Predictions of a model fitted to DFT for known or invented materials (not first-principles results):

Formula & Functional & Schottky barrier height for electrons [eV] \\
\hline
Pb(111) on ZnTiO3(0001) (ilmenite structure) & ML-r²SCAN+rVV10 with HSE06 band edges & 1.83 \\
Zr-terminated CaZrO3(010)/Ti(0001) interface & ML-r²SCAN+rVV10 with HSE06 band edges & 1.28 \\
Cu(001) on Mg2SiO4(100) (olivine structure) & ML-r²SCAN+rVV10 with HSE06 band edges & 3.30 \\
Ru(0001) on La2SiO5(−101) (X1 oxyorthosilicate structure) & ML-r²SCAN+rVV10 with HSE06 band edges & 2.82 \\
AlF3(11−20)/Pt3Sn(111) interface & ML-r²SCAN+rVV10 with HSE06 band edges & 1.92 \\
TiO2-terminated BaTiO3(001)/Sn(100) interface & ML-r²SCAN+rVV10 with HSE06 band edges & -0.04 \\
SrMoO4(001)/Y(0001) interface & ML-r²SCAN+rVV10 with HSE06 band edges & 0.57 \\
SrO-terminated SrTiO3(001)/Os(0001) interface & ML-r²SCAN+rVV10 with HSE06 band edges & 1.75 \\
W(110) on Sn-ended SrSnO3(010) (orthorhombic perovskite structure) & ML-r²SCAN+rVV10 with HSE06 band edges & 0.32 \\
Ir(111) on ZnWO4(010) (wolframite structure) & ML-r²SCAN+rVV10 with HSE06 band edges & 0.87 \\
La2SiO5(100)/Ru(0001) interface & ML-r²SCAN+rVV10 with HSE06 band edges & 2.78 \\
MgSiN2(010)/Pt(111) interface & ML-r²SCAN+rVV10 with HSE06 band edges & 3.38 \\